# Surrogate-model predictions for possibly hypothetical materials (not first-principles results)

[ML-r²SCAN+rVV10] calcium yttrium oxide (CaY₂O₄) (space group R-3m): electron effective mass m* = 0.9 m₀
[ML-r2SCAN] Rb₂Ba₂Si₂O₇ (space group C2): electron effective mass m* = 0.5 m₀
[ML-r²SCAN+U+rVV10] Na₃Mn₂Br₂Cl₅ (space group I4/mmm): electron effective mass m* = 2.7 m₀
[ML-r2SCAN] Pb₂NiWO₆ (lead nickel tungstate) (space group R-3m): electron effective mass m* = 1.6 m₀
[ML-r²SCAN+rVV10] Bi₂O₂(TeO₃) (space group Cmce): electron effective mass m* = 0.6 m₀
[ML-r²SCAN+rVV10] C₁₆H₂₂F₄I₂N₂ (space group P-1): electron effective mass m* = 6 m₀
[ML-r2SCAN] Sr₄ScGaRu₂O₁₂ (space group P-1): electron effective mass m* = 1.1 m₀
[ML-r2SCAN] Ba₅V₂O₉Br₂ (space group P6₃/mmc): electron effective mass m* = 7 m₀
[ML-r²SCAN+rVV10] Sc₂H₁₅Pt₂C₂₀O₄F₅ (space group P-1): electron effective mass m* = 3 m₀
[ML-r²SCAN+rVV10] ordered Cs₀.₅K₀.₁₂₅Na₀.₃₇₅Cl (space group Cmcm): electron effective mass m* = 0.4 m₀
[ML-r2SCAN] cesium rubidium arsenide (CsRb₂As) (space group Fm-3m): electron effective mass m* = 0.19 m₀
[ML-r²SCAN+rVV10] Cs₃SmP₂S₈ (space group P2₁/c): electron effective mass m* = 1.2 m₀